1. Eu3Gd(PO4)4 (Cm): ML-r2SCAN conduction-band effective mass 28 m_e
2. Cs2CdBr5 (I4mm): ML-r2SCAN+U+rVV10 conduction-band effective mass 3.2 m_e
3. IPb2(PO4)3 (P-1): ML-r2SCAN conduction-band effective mass 3.1 m_e
4. SrCa2MgS4 (P2/m): ML-r2SCAN+rVV10 conduction-band effective mass 0.47 m_e
5. MnNb3Fe2F21 (I-42m): ML-r2SCAN+U conduction-band effective mass 13.6 m_e
6. Li4BeAlSi4O12Cl (I-4): ML-r2SCAN conduction-band effective mass 0.54 m_e
7. Sr2Al3O6H (P-1): ML-r2SCAN conduction-band effective mass 0.50 m_e
8. Zr3Au4Sn4 (I-42m): ML-r2SCAN conduction-band effective mass 0.57 m_e
9. C10H22Bi4N2Pu (P21/c): ML-r2SCAN+rVV10 conduction-band effective mass 7.3 m_e
10. AlCdIn4Ga3Hg3Se16 (I-4): ML-r2SCAN conduction-band effective mass 0.137 m_e
11. Li3CaAl3Ga2Se10 (P21): ML-r2SCAN conduction-band effective mass 0.38 m_e
12. KCrP2Se3O4 (C2): ML-r2SCAN+rVV10 conduction-band effective mass 2.9 m_e
13. FrCsCl2 (R-3m): ML-r2SCAN+rVV10 conduction-band effective mass 0.40 m_e
14. BaNdGaO4 (I4mm), carriers: electrons: ML-HSE06 with spin-orbit coupling where it matters, over all directions conduction-band effective mass 0.53 m_e
15. RbCuRuF6 (C2): ML-r2SCAN+rVV10 conduction-band effective mass 28 m_e
16. CaBiH5C5BrO4 (P-1): ML-r2SCAN conduction-band effective mass 3.4 m_e
17. SrAl2Te2O2 (P-1): ML-r2SCAN+rVV10 conduction-band effective mass 0.47 m_e
18. Na2SeO2 (Pmmm): ML-r2SCAN conduction-band effective mass 0.97 m_e
19. Cu17Ni7O24 (Pmm2): ML-r2SCAN conduction-band effective mass 3.2 m_e
20. SrScCrO4 (Pnma): ML-r2SCAN conduction-band effective mass 2.14 m_e
21. CrBr (I41/amd): ML-r2SCAN+rVV10 conduction-band effective mass 1.06 m_e
22. Sc16SnGe15O56 (R-3m): ML-r2SCAN conduction-band effective mass 1.91 m_e
23. KScHBP2O9 (P-1): ML-r2SCAN conduction-band effective mass 22.6 m_e
24. Ba2Tl4Pt3O3F18 (P-1): ML-r2SCAN+U+rVV10 conduction-band effective mass 2.68 m_e